Rough figures, taken from calculations and perturbed at random.

The approximate HSE06 hybrid DFT number for the energy at the N site in bulk GaN relative to the main interface site of the AlN/GaN(0001) heterostructure with an interfacial N atom replaced by O (2.85×10¹⁴/cm²) is -0.1 eV.
Approximate r2SCAN meta-GGA puts the energy with respect to the main interfacial site when replacing Si in the silicon interior for an interfacial B_Ge or B_Si defect in the Si0.5Ge0.5/Si(111) heterostructure (1.95×10¹⁴/cm²) (remark: the alloy is an ordered stand-in) at 0.23 eV.
The approximate r2SCAN meta-GGA data give the energy at the P site in bulk In0.5Ga0.5P relative to the main interface site for the In0.5Al0.5P/In0.5Ga0.5P(001) heterostructure with an interfacial P atom replaced by N (1.55×10¹⁴/cm²) as 0.60 eV.
The entry for C in place of Ge or Si at the interface of Ge on Si(110) (1.59×10¹⁴ per cm²) records the approximate HSE06 hybrid DFT energy at the substitutional site in the third Si atomic layer relative to the main interface site as 0.1 eV.
Approximate r2SCAN meta-GGA energy at the Ga site in bulk GaN relative to the main interface site for Be in place of Ga or In at the interface of In0.25Ga0.75N on GaN(0001) (2.85×10¹⁴ per cm²): 0.24 eV.
With exchange and correlation described by approximate HSE06 hybrid DFT, the energy at the Si site in the second atomic layer of Si0.75Ge0.25 relative to the main interface site for Ga in place of Ge or Si at the interface of Si0.75Ge0.25 on Si(001) (1.69×10¹⁴ per cm²) (remark: the alloy is an ordered stand-in) is about 0.0 eV.
What does approximate r2SCAN meta-GGA give for the energy for Si-site substitution in the second atomic layer of Si with respect to the main interfacial site of Sb_Ge or Sb_Si at the interface between Si and the Si0.75Ge0.25(001) substrate (1.66×10¹⁴/cm²) (remark: the alloy is an ordered stand-in)? about 0.06 eV.
Approximate r2SCAN meta-GGA energy for Si-site substitution in the second atomic layer of Si with respect to the main interfacial site for Pb in place of Ge or Si at the interface of Si0.75Ge0.25 on Si(001) (1.69×10¹⁴ per cm²) (remark: the alloy is an ordered stand-in): 0.00 eV.
Approximate r2SCAN meta-GGA energy at the Ga site in bulk GaAs relative to the main interface site for Sn in place of Al or Ga at the interface of AlAs on GaAs(001) (1.56×10¹⁴ per cm²): about 0.04 eV.
